Values estimated by a neural network for materials that may not exist (not calculations)

crystal & space group & system & method & remark & result \\
\hline
K$_{2}$O$_{9}$Si$_{3}$Zr & P6$_{3}$/m, hexagonal & Si-site Se ($\mathrm{Se_{Si}}$) & ML-r²SCAN with HSE06 band edges & further charges may be stable & ε(1+/0) − E$_{v}$ 2.04 eV \\
Cu(001) on CaF2(111) (fluorite structure) & - & - & ML-r²SCAN+rVV10 with HSE06 band edges & - & Schottky barrier Φ$_{n}$ 3.70 eV \\
TcSeS₃O₃F & P1, triclinic & - & ML-r²SCAN+rVV10 & - & m$_{e}$* 3.2 m0 \\
Ga$_{4}$LaNaS$_{8}$ & Fddd, orthorhombic & - & ML-DFT (r2SCAN) & - & Tr(κ$_{L}$)/3 of the isotopically pure material at 300 K (BTE, r2SCAN functional) 1.45 W/m·K \\